These calculated values have been blurred a little, so none is exact

N on O's site next to interstitial F in monoclinic HfO2 (P21/c) was studied in approximate HSE06 (remark: N_O–F_i(0) can rearrange into a lower defect; N_O–F_i can rearrange into a lower defect; F_i can rearrange into a lower defect), where its association energy for N_O^{•} + F_i′ -> (N_O-F_i)^{×} (positive if bound) equals 1.49 eV.
Within approximate r²SCAN, Cu migration by the interstitial mechanism in GaN (P63mc) (wurtzite, charge +1) is found to have an E_m in the (0 0 1) plane of 0.16 eV.
Within approximate HSE06, the boron-silicon pair (B_Si–Si_i) in diamond cubic Si is found to have an E(+1/-1) - E_VBM of 0.45 eV.
Within approximate HSE06, the nitrogen-zinc pair (N_P–Zn_In) in zincblende InP (F-43m, No. 216) is found to have an association energy for N_P^{×} + Zn_In′ -> (N_P-Zn_In)′ (positive if bound) of 0.25 eV.
Within approximate HSE06, the tin-tin pair (Sn_Ge–Sn_Ge) in diamond-cubic Ge (Fd-3m, No. 227) is found to have an association energy for n-type limit, E_F = E_c (positive if bound) of -0.17 eV.
F on O's site next to F on O's site in rhombohedral LaAlO3 (R-3c) was studied in approximate HSE06, where its association energy for neutral defects (positive if bound) equals -0.24 eV.
Within approximate HSE06, the hafnium-fluorine pair (Hf_Si–F_i) in α-quartz SiO2 (P3221, No. 154) (remark: Hf_Si–F_i(+1) can rearrange into a lower defect; Hf_Si–F_i can rearrange into a lower defect; the host may rearrange around Hf_Si–F_i(+1); F_i(+1) can rearrange into a lower defect; F_i can rearrange into a lower defect) is found to have an association energy for Hf_Si^{×} + F_i^{•} -> (Hf_Si-F_i)^{•} (positive if bound) of 1.08 eV.
Migration of the tungsten interstitial in BeO (P63mc, No. 186) (wurtzite, doubly positive, unpaired electrons: 2) was studied in approximate r²SCAN, where its E_m in the (0 0 1) plane equals 1.25 eV.
Within approximate HSE06, a vacancy of P next to interstitial H in zinc-blende GaP (F-43m) (remark: v_P–H_i can rearrange into a lower defect; v_P can rearrange into a lower defect) is found to have an association energy for Vac_P′ + H_i^{•} -> (Vac_P-H_i)^{×} (positive if bound) of 2.37 eV.
Within approximate HSE06, the carbon-fluorine pair (C_O–F_O) in bixbyite In2O3 (Ia-3, No. 206) is found to have an association energy for C_O^{••} + F_O^{•} + 4 e⁻ -> (C_O-F_O)′ (positive if bound) of -0.13 eV.
Within approximate HSE06, La on Ca's site next to O on F's site in CaF2 (Fm-3m) (remark: the host may rearrange around La_Ca–O_F(+2)) is found to have an E(+2/+1) - E_VBM of 1.46 eV.
Within approximate r²SCAN, Hf migration by the interstitial mechanism in GaAs (F-43m) (zinc-blende, charge +2, unpaired electrons: 2) (remark: The search reached its limit of time before it had tried every likely hop, so a lower path is likelier than usual; If the spin changes on the way, to 0 unpaired electrons, the barrier in r2SCAN could be as low as 0.98 eV; If the spin changes on the way, to 0 unpaired electrons, the barrier in HSE06 could be as low as 1.01 eV) is found to have a migration energy (E_m) for three-dimensional transport of 1.86 eV.